This document contains no calculations or measurements, only machine-learned estimates of what each named method would give. Some random noise has been added.

Property: binding energy (cost of moving the two defects far apart, all species neutral); system: the Ti interstitial and Cd on the Ga sublattice side by side in GaP; ML-HSE06 value: about 2.4 eV.
If ML-HSE06 is used for SrTiO3 (I4/mcm) containing the Na-on-Ti substitution and one Ta atom in an interstitial position as nearest neighbours, the resulting pair stabilization energy (energy saved by combining two neutral defects into a neutral complex) is about 6.19 eV.
For the nearest-neighbour configuration of one Si atom in place of a host As atom and the S_As substitutional defect in zinc-blende GaAs, ML-HSE06 gives the binding energy (energy released when two neutral defects form a neutral pair) as 0.96 eV.
We consider β-Ga2O3 with the Sb_O substitutional defect sitting right next to an interstitial Pd atom, for which the ML-HSE06 neutral complex binding energy is about 2.19 eV.
For a system consisting of a single Cr atom replacing In immediately neighbouring the Cd-on-In substitution in In0.5Ga0.5As, with In and Ga in alternate (001) planes (the real alloy is mostly random) (remark: all defects neutral), the ML-HSE06 binding energy is 0.8 eV.
For the F_i defect and interstitial Ru in adjacent positions in the 4H-SiC lattice, the ML-HSE06 pair binding energy (energy of the isolated neutral defects minus that of the neutral pair) is about 2.1 eV.
Note on an interstitial vanadium atom with Si occupying one O site as its nearest neighbour in TiO2 (P42/mnm): binding energy (separated minus paired, all defects neutral) with ML-HSE06 is about 0.2 eV.
Applied to BN (P63/mmc) containing the Br-on-N substitution and the vanadium interstitial as nearest neighbours, ML-HSE06 gives the defect binding energy (pair and separate parts all uncharged, positive means bound) as about 2.03 eV.
With ML-HSE06, the defect-pair binding energy for a pair of adjacent defects in rutile SnO2 comprising Te on the O sublattice and the Fe-on-Sn substitution (remark: all defects neutral) is 2.1 eV.
If ML-HSE06 is used for the 1NN complex of the C_O substitutional defect with Si on the O sublattice in rutile TiO2 (remark: all defects neutral), the resulting pair binding energy is 1.2 eV.
At the ML-HSE06 level, the binding energy (neutral pair relative to its separate neutral parts, positive if bound) for a pair of adjacent defects in monolayer MoSe2 comprising P on the Mo sublattice and substitutional Bi on the Se site is 1.2 eV.
ML-HSE06 pair binding energy for Ga2O3 with the La_Ga substitutional defect sitting right next to substitutional Cu on the Ga site (remark: all defects neutral): 0.4 eV.
The ML-HSE06 number for the binding energy (separated minus paired, all defects neutral) of the nearest-neighbour pair of an extra vanadium atom between lattice sites and Na at a site normally held by Ge in rutile GeO2 is 7.5 eV.
Entry for substitutional Cr on the Si site and a single Bi atom replacing Si in adjacent positions in the 4H-SiC lattice (remark: all defects neutral): ML-HSE06 defect-pair binding energy = 2.80 eV.
Density functional theory with ML-HSE06 puts the binding energy (energy released when two neutral defects form a neutral pair) for a defect pair in rutile TiO2 with one C atom in an interstitial position next to the Re-on-Ti substitution at -0.1 eV.
